In place of calculations or measurements, all entries below give a machine-learned model's estimate of what the named method would yield. Some random noise has been added.

For a complex of one vacancy and three Te on adjoining lattice sites in Ge with an interstitial F atom attached, the interstitial binding energy (relative to the existing neutral cluster and a distant neutral interstitial, positive if bound) expected from ML-estimated HSE06 is about 1.90 eV.
Within ML-estimated HSE06, the sequential binding energy (energy with which the preformed neutral cluster holds one further neutral interstitial) for an extra F atom between lattice sites trapped by a vacancy decorated with four Be on adjacent substitutional sites in diamond cubic Si comes to about 3.39 eV.
Applied to interstitial Fe next to interstitial W in diamond cubic Si (Fd-3m), ML-estimated HSE06 gives the binding energy of the complex (neutral pair from neutral constituents, positive = bound) as about 0.9 eV.
This section concerns a substitutional N atom at the PtGe/Si(111) interface (remark: an idealized interface), whose interface segregation energy (lowest-energy interface site minus semiconductor bulk site) in ML-estimated r2SCAN is -1.7 eV.
For a cadmium–chromium defect pair (Cd(Ge)–Cr(Ge)) in germanium, we find the ML-estimated HSE06 complex binding energy (neutral pair from neutral constituents, positive = bound) to be 0.2 eV.
ML-estimated HSE06 | the Ta-Ru pair (Ta_Si–Ru_i) in zinc-blende Si0.5Ge0.5 (F-43m, #216, atomically ordered alloy) | complex binding energy for neutral pair from neutral constituents (energy cost of separating the pair) | 1.7 eV
The bulk-to-interface transfer energy (dopant energy at the best interface site minus that in the semiconductor) that ML-estimated r2SCAN assigns to an extra Cl atom between lattice sites placed at the Nb (bcc)-on-Si(110) interface (remark: an idealized interface) is -3.2 eV.
Estimated solute segregation energy (energy with the dopant at its preferred interface site less that with it in the semiconductor) for the Ni interstitial in the interfacial region of HfGe/Si(001) (remark: an idealized interface) (ML-estimated r2SCAN): about -2.53 eV.
Applied to interstitial Mn next to interstitial Na (Mnᵢ–Naᵢ) in zinc-blende BAs, ML-estimated HSE06 gives the binding energy Eb (> 0 is attractive) for neutral defects as 1.6 eV.
The ML-estimated HSE06 pair binding energy (positive means attraction) for neutral defects for Mn at an interstitial site neighboring a missing O atom (Mn<sub>i</sub>–v<sub>O</sub>) in sinoite (Si<sub>2</sub>N<sub>2</sub>O) is about 3.11 eV.
With ML-estimated HSE06, the binding energy of the complex for neutral defects (isolated defects minus complex) for interstitial nitrogen neighboring selenium at a substitutional site in diamond-cubic germanium is 1.52 eV.
The table lists the ML-estimated r2SCAN minimum segregation energy (interface minus semiconductor interior, at the most favourable site) for interstitial Cl at the Ge(001) face beneath a layer of Ni3Ge (remark: an idealized interface) as -2.5 eV.
With ML-estimated r2SCAN, the minimum segregation energy (interface minus semiconductor interior, at the most favourable site) for a single Al atom replacing Si at the buried interface of LaGe-covered Si(110) (remark: an idealized interface) is -0.95 eV.
ML-estimated r2SCAN puts the interfacial segregation energy (energy at the preferred interface site, taking the semiconductor interior as zero) for the Pt_i defect at the interface between TaSi2 and Ge(110) (remark: an idealized interface) at -2.83 eV.
